Q: What does ML-r2SCAN meta-GGA give for Nb3Ir on amorphous SiO2 (remark: a learned potential made the glass; this method failed a lab check)?
A: The EWF is 4.0 eV.

Q: What does ML-r2SCAN meta-GGA give for a V3Hf electrode on Al2O3 (remark: a learned potential made the glass; this method failed a lab check)?
A: The EWF is 3.7 eV.

Q: What does ML-r2SCAN meta-GGA give for a Bi3Ni electrode on SiO2 (remark: a learned potential made the glass; this method failed a lab check)?
A: The EWF is 4.1 eV.

Task: estimate the ML-r2SCAN meta-GGA result for a crystalline Mo3Au electrode on Al2O3, interfacial oxygen 2 nm⁻² (remark: a learned potential made the glass; this method failed a lab check).
Answer: EWF 4.5 eV

Q: What does ML-r2SCAN meta-GGA give for a Be3Al electrode on HfSiO4 (remark: a learned potential made the glass; this method failed a lab check)?
A: The EWF is 3.9 eV.

Task: estimate the ML-r2SCAN meta-GGA result for crystalline W3Y on amorphous ZrO2 (remark: a learned potential made the glass; this method failed a lab check).
Answer: EWF 3.6 eV

Q: What does ML-r2SCAN meta-GGA give for Nb3Re on amorphous HfO2 with 7 O/nm² between them (remark: a learned potential made the glass; this method failed a lab check)?
A: The EWF is 4.2 eV.

Task: estimate the ML-r2SCAN meta-GGA result for an AuLa electrode on Al2O3 (remark: a learned potential made the glass; this method failed a lab check).
Answer: EWF 3.4 eV

Q: What does ML-r2SCAN meta-GGA give for a crystalline MoZrN2 electrode on HfSiO4 (remark: a learned potential made the glass; this method failed a lab check)?
A: The EWF is 3.8 eV.

Task: estimate the ML-r2SCAN meta-GGA result for a largely disordered Sc3Ni electrode on HfSiO4, interfacial oxygen 2 nm⁻² (remark: a learned potential made the glass; this method failed a lab check).
Answer: EWF 3.7 eV

Q: What does ML-r2SCAN meta-GGA give for a crystalline Ta3TiN4 electrode on ZrO2 (remark: a learned potential made the glass; this method failed a lab check)?
A: The EWF is 4.0 eV.

Q: What does ML-r2SCAN meta-GGA give for Al3Zn on amorphous ZrO2 (remark: a learned potential made the glass; this method failed a lab check)?
A: The EWF is 3.6 eV.

Task: estimate the ML-r2SCAN meta-GGA result for a largely disordered Mg3Mo electrode on HfO2 (remark: a learned potential made the glass; this method failed a lab check).
Answer: EWF 3.4 eV

Task: estimate the ML-r2SCAN meta-GGA result for Fe3Os on amorphous SiO2 (remark: a learned potential made the glass; this method failed a lab check).
Answer: EWF 4.3 eV

Task: estimate the ML-r2SCAN meta-GGA result for a CaW electrode on SiO2 (remark: a learned potential made the glass; this method failed a lab check).
Answer: EWF 3.0 eV

Q: What does ML-r2SCAN meta-GGA give for Co3Ir on amorphous ZrO2 with 2 O/nm² between them (remark: a learned potential made the glass; this method failed a lab check)?
A: The EWF is 4.7 eV.

Task: estimate the ML-r2SCAN meta-GGA result for a crystalline ZrAlC2 electrode on Al2O3 (remark: a learned potential made the glass; this method failed a lab check).
Answer: EWF 3.5 eV

Task: estimate the ML-r2SCAN meta-GGA result for a crystalline Pt3Au electrode on HfO2 (remark: a learned potential made the glass; this method failed a lab check).
Answer: EWF 5.3 eV

Q: What does ML-r2SCAN meta-GGA give for a crystalline NbZrN2 electrode on Al2O3, interfacial oxygen 7 nm⁻² (remark: a learned potential made the glass; this method failed a lab check)?
A: The EWF is 5.2 eV.

Task: estimate the ML-r2SCAN meta-GGA result for crystalline Ir3W on amorphous HfO2 (remark: a learned potential made the glass; this method failed a lab check).
Answer: EWF 4.7 eV

Task: estimate the ML-r2SCAN meta-GGA result for a ZrTi electrode on Al2O3 (remark: a learned potential made the glass; this method failed a lab check).
Answer: EWF 3.7 eV

Task: estimate the ML-r2SCAN meta-GGA result for a Zr3Lu electrode on Al2O3 (remark: a learned potential made the glass; this method failed a lab check).
Answer: EWF 3.6 eV

Task: estimate the ML-r2SCAN meta-GGA result for Nb3Pb on amorphous HfO2 with 4.5 O/nm² between them (remark: a learned potential made the glass; this method failed a lab check).
Answer: EWF 4.2 eV

Task: estimate the ML-r2SCAN meta-GGA result for a MoTi electrode on HfSiO4 (remark: a learned potential made the glass; this method failed a lab check).
Answer: EWF 4.0 eV

Task: estimate the ML-r2SCAN meta-GGA result for a largely disordered La3Al electrode on ZrO2 (remark: a learned potential made the glass; this method failed a lab check).
Answer: EWF 3.5 eV

Q: What does ML-r2SCAN meta-GGA give for a Ru3Y electrode on HfO2 (remark: a learned potential made the glass; this method failed a lab check)?
A: The EWF is 3.7 eV.

Task: estimate the ML-r2SCAN meta-GGA result for crystalline MoTiN2 on amorphous SiO2 (remark: a learned potential made the glass; this method failed a lab check).
Answer: EWF 3.6 eV

Q: What does ML-r2SCAN meta-GGA give for Bi3Fe on amorphous Al2O3 (remark: a learned potential made the glass; this method failed a lab check)?
A: The EWF is 4.3 eV.

Q: What does ML-r2SCAN meta-GGA give for Nb3Sr on amorphous HfO2 (remark: a learned potential made the glass; this method failed a lab check)?
A: The EWF is 3.2 eV.

Q: What does ML-r2SCAN meta-GGA give for crystalline Ta3HfC4 on amorphous HfO2 with 4.5 O/nm² between them (remark: a learned potential made the glass; this method failed a lab check)?
A: The EWF is 3.8 eV.

Q: What does ML-r2SCAN meta-GGA give for largely disordered NiV on amorphous Al2O3 (remark: a learned potential made the glass; this method failed a lab check)?
A: The EWF is 4.2 eV.

Task: estimate the ML-r2SCAN meta-GGA result for an Al3Os electrode on ZrO2 (remark: a learned potential made the glass; this method failed a lab check).
Answer: EWF 3.7 eV